Machine-learning estimates for real and hypothetical materials:

With ML-r²SCAN, we obtain for Sm2OTeF2 (space group P63/m) a hole effective mass m_p* of 0.95 m₀.
With ML-r²SCAN, we obtain for Fr2KTbF6 (space group P-1) a hole effective mass m_p* of 12.3 m₀.
Calculations on Ca₂MgMoO₆ (space group I4/mmm) with ML-r²SCAN yield a hole effective mass m_p* of 2.10 m₀.
Calculations on LiNd(CO₃)₂ (space group C2/c) with ML-r²SCAN yield a hole effective mass m_p* of 3.3 m₀.
Calculations on C₁₄H₁₆N₁₄Zn (space group C2/m) with ML-r2SCAN+rVV10 yield a hole effective mass m_p* of 10.1 m₀.
Calculations on arsenic trisulfide (space group Pmn2₁) with ML-r2SCAN+rVV10 yield a hole effective mass m_p* of 1.40 m₀.
Calculations on Ba₃Mg₃As₂P₄ (space group P6̄2m) with ML-r2SCAN+rVV10 yield a hole effective mass m_p* of 0.66 m₀.
Calculations on CaNd2CuSb2O10 (space group P2/m) with ML-r2SCAN, averaged at 300 K, over all directions yield a ⟨m_h*⟩ of 6.3 m₀.
With ML-r2SCAN+rVV10, we obtain for K₂Ba₂Ag₄SeBr₁₄ (space group P2₁/m) a hole effective mass m_p* of 1.48 m₀.
Calculations on CaB₃N (space group P2₁/c) with ML-r²SCAN yield a hole effective mass m_p* of 0.76 m₀.
Calculations on MgB₃O₄(OH)₃·H₂O (space group P2₁/c) with ML-r²SCAN yield a hole effective mass m_p* of 10.9 m₀.
Calculations on Li₂Sc₂PbSe₆ (space group C2/m) with ML-r²SCAN yield a hole effective mass m_p* of 0.61 m₀.
With ML-r2SCAN+rVV10, we obtain for AgBrF6 (space group C2/m) a hole effective mass m_p* of 1.17 m₀.
With ML-r²SCAN, we obtain for CaBi₂Te₄ (space group R3̄m) a hole effective mass m_p* of 0.56 m₀.
Calculations on SrTiW(AsO₄)₃ (space group Cc) with ML-r2SCAN+U yield a hole effective mass m_p* of 13.4 m₀.
With ML-r²SCAN, we obtain for Ca6Sc7O16F (space group I-42d) a hole effective mass m_p* of 2.86 m₀.
With ML-r2SCAN+U, we obtain for CuBe₄O₄F (space group R3̄m) a hole effective mass m_p* of 3.6 m₀.
With ML-r2SCAN+rVV10, we obtain for LiGaPo₂ (space group I4̄2d) a hole effective mass m_p* of 0.43 m₀.
With ML-r2SCAN+U, we obtain for Na3LaCu3O3(SbO4)3 (space group P63/m) a hole effective mass m_p* of 5.6 m₀.
Calculations on C₁₆H₁₄MnO₆ (space group I4̄2d) with ML-r2SCAN+rVV10 yield a hole effective mass m_p* of 30.0 m₀.
With ML-r2SCAN+rVV10, we obtain for N₁₂F₂₀Si₂ (space group C222₁) a hole effective mass m_p* of 18.7 m₀.
Calculations on MnIrVI6 (space group P-31c) with ML-r2SCAN+U yield a hole effective mass m_p* of 3.8 m₀.
Calculations on TlAgAs₂Se₄ (space group P1̄) with ML-r2SCAN, averaged at 300 K, over all directions yield a ⟨m_h*⟩ of 1.12 m₀.
With ML-r2SCAN+U+rVV10, we obtain for LiUBr₅ (space group C2/m) a hole effective mass m_p* of 10.7 m₀.